Machine-learning estimates for possibly hypothetical materials (not calculations).

At the ML-r2SCAN+rVV10 with HSE06 band edges level, TiN(100) on a ZnTe(110) substrate (remark: this method failed a lab check) shows an EF − Ev at the interface of 1.23 eV.
At the ML-r2SCAN+rVV10 level, a-Hf₀.₈₃Y₀.₀₉Al₀.₀₈O₀.₈₂N₀.₇₃ (remark: a learned potential made the glass) shows an average cation coordination of 5.78.
At the ML-r2SCAN+rVV10 level, Na₃AgBi₄Se₈ (R-3m) shows an atomic volume of 26.0 A^3/atom.
At the ML-DFT (r2SCAN) level, Ho₉Hf₅Fe₄Pt₁₂Rh (Amm2) (remark: 4f moments left out) shows an absolute DOS spin polarization at EF of 1.8 %.
At the ML-DFT (r2SCAN) level, Sr3GeN (Pm-3m) shows an elastic modulus c12 of 25 GPa.
At the ML-DFT (r2SCAN) level, CaSnGa₂Al (P-4m2) shows an E-modulus of 47.0 GPa.
At the ML-DFT (r2SCAN) level, Sc₂CdW₆N₁₁ (Pmm2) shows a density of 10.9 g/cm³.
According to ML-DFT (r2SCAN), TiNb₂Au (P4/mmm) has a highest plasma frequency ωp in any direction of 5.25 eV.
According to ML-DFT (r2SCAN), YTi₄Ir₅ (P4/mmm) has an elastic modulus c13 of 154 GPa.
According to ML-DFT (r2SCAN), MgHfZrIn (P4/nmm) has a resistivity scaling figure of merit ρλ for the best axis of 15.4 ×10⁻¹⁶ Ω m².
According to ML-DFT (r2SCAN), Ca₅Zn₂Ga (I4/mcm) has a resistivity scaling figure of merit ρλ for the best axis of 23.5 ×10⁻¹⁶ Ω m².
At the ML-r2SCAN+rVV10 level, Cd(0001) on SiO2(111) (α-cristobalite structure) (remark: this method failed a lab check) shows a work of adhesion (capped at twice the metal surface energy) of 0.444 J/m2.